# Output of a DFT surrogate for possibly hypothetical materials (not calculations)

ML-r2SCAN with HSE06's shift run on a-Hf30.6Ba4.2O65.3 (remark: a learned potential made the glass; this method failed a lab check) finished: predicted optical band gap Eg from the Tauc plot = 5.51 eV
ML-r²SCAN run on monoclinic trilithium niobate [#15] finished: effective hole mass = 3.6 m_0
ML-r2SCAN+D3 run on a-GeSiAsSe (atomic ratio Ge:Si:As:Se = 32:5:10:53) (remark: a learned potential made the glass) finished: predicted band gap excluding tail states = 1.57 eV
ML-r2SCAN+rVV10 run on orthorhombic AcI2F [#63] finished: effective hole mass = 1.30 m_0
ML-r2SCAN+rVV10 with HSE06 band edges run on orthorhombic ordered Na2AgAs0.5P0.5 [#38], sodium vacancy, growth conditions most conducive to defect formation (remark: further charges may be stable) finished: defect formation enthalpy with the Fermi energy at midgap = 0.67 eV
ML-r²SCAN run on KO21P3S3Zn4 [Pccn, orthorhombic], K–Zn antisite pair, charge: 0 finished: formation energy of a close antisite pair = 2.85 eV
ML-r2SCAN with HSE06's shift run on a-GeTeSeS (atomic ratio Ge:Te:Se:S = 25:13:37:25) (remark: a learned potential made the glass; this method failed a lab check) finished: predicted optical band gap Eg from the Tauc plot = 1.55 eV
ML-r2SCAN+rVV10 with HSE06 band edges run on film of Ni3P (110) on SnO2 (110), lattice match 2 (remark: this method failed a lab check) finished: n-SBH = -0.14 eV
ML-r2SCAN+rVV10 run on Ge (100) with a Ta2N (0001) overlayer, lattice match 4 (remark: this method failed a lab check) finished: work of separation = 3.50 J/m²
ML-r2SCAN+rVV10 run on bilayer VTe2 (remark: this method failed a lab check) finished: work of separation = 0.361 J/m²
ML-HSE run on trigonal Mn3Al4InP11 [#147] finished: predicted band-gap energy = 0.00 eV
ML-r²SCAN run on orthorhombic Mg2PdIrO8 [#65] finished: plasma energy ħω_p = 1.12 eV
ML-r2SCAN with HSE06's shift run on a-Hf24Ta3.9Nb3Mg2O67.2 (remark: a learned potential made the glass; this method failed a lab check) finished: predicted optical band gap Eg from the Tauc plot = 4.58 eV
ML-r2SCAN+rVV10 with HSE06 band edges run on film of Zr5Te4 (100) on ZnO (11-20) (remark: this method failed a lab check) finished: n-SBH = -0.10 eV
ML-r²SCAN run on orthorhombic NiPSe [#31] finished: E_f = -0.30 eV atom⁻¹
ML-r²SCAN run on amorphous Sr45Se55 (remark: a learned potential made the glass) finished: static relative permittivity εr = 14.4
ML-r²SCAN run on W3ZnC [Cmcm] finished: predicted band-gap energy = 0.00 eV
ML-r2SCAN and r2SCAN+rVV10 run on monoclinic PtSiS3 [#12] finished: ε(0) = 7.5
ML-r2SCAN+rVV10 with HSE06 band edges run on lithiophosphate-structured Li3PO4 (010) covered by Pt (111) finished: n-SBH = 5.10 eV
ML-r²SCAN run on rhombohedral LaSc2Ir9 [#166] finished: bulk modulus = 238 GPa
ML-r²SCAN run on Pt in Ti at 550 K finished: segregation free energy at grain boundaries (ΔF_seg) = -0.43 eV
ML-r2SCAN+rVV10 run on monoclinic Y3LuF12 [#10], (1 0 -1) facet finished: ionization potential = 9.05 eV
an ML model of the study of adsorption in HSE06+D4 (starting from r2SCAN's structures) run on tetragonal K4MgTe4 [#121], (1 1 2) facet finished: N adsorption energy (HSE06+D4) = 1.88 eV
ML-r²SCAN run on monoclinic AuSb3O5 [#12] finished: effective hole mass = 1.01 m_0